Cu2HgGeS4 (space group Pmn21), Ga on Ge's site by ML-HSE06 (remark: further charges may be stable) -> acceptor ionization energy (−/0) 0.05 eV